Estimated by a model fitted to DFT

{"formula": "bixbyite Sc2O3", "case": "S_O-H_i pair", "xc": "estimated HSE06", "remark": "shallow levels aren't counted", "transition level above valence band (+1/-1) [eV]": 3.91}
{"formula": "wurtzite GaN", "case": "Te_N-F_i complex", "xc": "ML-predicted HSE06", "remark": "shallow levels aren't counted", "E(+3/+2) − E_VBM [eV]": 0.3}